A machine-learned model estimated all of the following values to approximate the stated functional; they are not calculations or measurements. Some random noise has been added.

Estimated relaxed film-substrate work of separation for an overlayer of nickel monoaluminide (110) on α-MoB-structured tungsten monoboride (112) with Cl at a dose of 1.1e15 cm^-2 at the buried interface (remark: not checked against measurements) (ML-estimated r2SCAN meta-GGA): about 0.5 J/m^2.
Density functional theory with ML-estimated r2SCAN meta-GGA puts the interface segregation energy (referenced to the dopant inside the semiconductor, negative if the best interface site attracts it) for an interstitial Cr atom at the boundary between silicon(111) and a film of Ti$_2$Ga$_3$ (remark: an idealized interface) at -2.3 eV.
[ML-estimated r2SCAN+rVV10] The work of separation after relaxation for rock salt-structured titanium nitride (001) covered first with 1.3e15 atoms/cm² of Mn and then with gold(111) (remark: this method has passed no lab check, and failed one on pairs that react) is 3.80 J/m^2.
Turning to iridium(001) on rutile-structured ruthenium dioxide (110) with O at an areal density of 8.9 nm^-2 where the two meet (remark: not checked against measurements), the ML-estimated r2SCAN meta-GGA work of separation (relaxed separated slabs minus the joined interface, per unit area, with the impurity on its preferred side) amounts to about 0.6 J/m^2.
The short answer is that the ML-estimated HSE06 hybrid DFT sequential binding energy (energy with which the preformed neutral cluster holds one further neutral interstitial) for the vacancy-dopant cluster N3V in diamond-cubic Ge (Fd-3m) with F at an interstitial site attached is 2.30 eV.
Next is spinel-structured magnesium gallate (001) coated with gold(001), with 10.1 Zr atoms per square nanometre at the boundary (remark: this method failed a lab check: a work of adhesion's change between two substrates), where ML-estimated r2SCAN+rVV10 puts the relaxed interfacial work of separation at about 2.5 J/m^2.
In this work, the interfacial segregation energy for substitutional Sn on the Si site at the plane of contact between a-AlO$_{1.29}$N$_{0.14}$ and silicon(001) (remark: an idealized interface; a learned potential made the glass) at the ML-estimated r2SCAN meta-GGA level is -0.3 eV.
In the ML-estimated HSE06 hybrid DFT description of Bi_B–Zr_B in hexagonal BN, the complex binding energy (energy released on pairing) for neutral defects is 2.1 eV.
System: interstitial H next to interstitial Na in zinc-blende GaP (F-43m); functional: ML-estimated HSE06 hybrid DFT; binding energy (positive if they attract) (between neutral defects): 1.0 eV.
The ML-estimated r2SCAN+rVV10 result for the relaxed adhesion energy (work per area to split the interface, minimized over which surface keeps the impurity) of the gallium(010)/molybdenum disilicide-structured tungsten disilicide (001) interface after the addition of an amount of F equivalent to 0.80 ML (remark: this method has passed no lab check, and failed one on pairs that react) is 0.5 J/m^2.
Within the ML-estimated r2SCAN+rVV10 approximation, the relaxed film-substrate work of separation for strontium(001) on CrB-structured yttrium monosilicide (010) with F at an areal density of 2.4 nm^-2 between them (remark: this method has passed no lab check, and failed one on pairs that react) takes the value 0.9 J/m^2.
Q: What is the ML-estimated r2SCAN meta-GGA work of separation (relaxed separated slabs minus the joined interface, per unit area, with the impurity on its preferred side) for iridium(111) on rutile-structured ruthenium dioxide (110) with 0.58 ML of Ti trapped beneath the film (remark: not checked against measurements)? A: about 3.5 J/m^2.
